At the ML-r²SCAN level, amorphous Pt44Co36Ir20 (remark: a learned potential made the glass; the modulus is about 15% above a fully relaxed glass's) shows a Young's modulus of 139 GPa. At the ML-HSE level, InGa3Sb4 in C2 shows an ε_inf of 14. At the ML-r2SCAN+rVV10 with HSE06 band edges level, TiNb3O6 (10-11) [R-3]/TiO2 (101) [P42/mnm] shows a VBO (TiNb3O6 − TiO2) of 2.1 eV. At the ML-DD-RSH-CAM level, Ge on In's site in Cu2In2Hf3Se8 in C2/m (remark: further charges may be stable) shows an E(0/1+) - E_VBM of 1.1 eV. According to ML-r²SCAN, a (001)-oriented Ca2Pt3Ni4 surface in Fmmm, No. 69 has a WF of 3.8 eV. According to ML-HSE, As on Na's site in NaSr2AsI2 in Im-3m (remark: further charges may be stable) has an acceptor ionization energy (1-/0) of 1.8 eV. At the ML-r2SCAN with HSE06 band edges level, a K vacancy in K3Rh2IrSe6 in C2/m, No. 12 (remark: further charges may be stable) shows an E(0/1+) - E_VBM of 0.0 eV. According to ML-r2SCAN+rVV10 with HSE06 band edges, Cmcm NiB(010) on Pnma PbBr2(100) (remark: this method failed a lab check) has a barrier height Φ_Bn of 1.2 eV.